ML estimates for known or invented materials

When Cu$_2$ZnZrS$_4$ (P1, #1) is calculated with ML-DFT (r2SCAN), the bulk modulus is 71 GPa. When Sr2Li2YAgSe2S3 (P4/nmm) is calculated with ML-r²SCAN+rVV10, the bulk modulus is 57 GPa. When KAlSiAgSe$_4$ (F$\bar{4}$3m, #216) is calculated with ML-r²SCAN+rVV10, the bulk modulus is 39 GPa. We ran ML-r²SCAN+rVV10 on CoB12Ge11O54 (Cm) and found that its bulk modulus is 55 GPa.